## HN2Re (P3m1), (10-13) facet
ML-r²SCAN+rVV10 results
surface formation energy: 2.31 J m-2

## Dy2SGe2 (P4/mbm), Dy migration by the vacancy mechanism, path: the easiest
ML-r²SCAN on a learned potential's paths results
activation energy for migration: 2.12 eV

## yttrium indium oxide YInO3 (P63cm), nickel-on-yttrium substitution (NiY)
ML-DD-RSH-CAM results
remark: further charges may be stable
(+1/0) donor level above the valence band: 0.92 eV

## crystalline Ag3Ti/a-Al2O3 gate stack
ML-r2SCAN results
remark: a learned potential made the glass
unrelaxed interfacial separation energy per unit area: 1.86 J m-2